Machine-learning estimates, not calculations

crystal  symmetry  case  theory  binding energy (positive if they attract) (Lu_Hf(-1) + N_i(+2) → Lu_Hf–N_i(+1)) [eV]
HfO2  Pca21  N atom at an interstitial site beside Lu on the Hf site  ML-predicted HSE06  0.61